Estimated by a model fitted to DFT

When B substituting for Hf next to the O vacancy in monoclinic HfO2 is calculated with ML-estimated HSE06, the binding energy Eb (positive = bound) for B_Hf^-1 + V_O^0 ⇌ (B_Hf-V_O)^-1 is 0.76 eV.
We ran surrogate HSE06 on a Co interstitial defect next to a Cu interstitial defect in α-Al2O3 (remark: shallow levels aren't counted) and found that its (+6/+5) charge transition level above the VBM is 0.06 eV.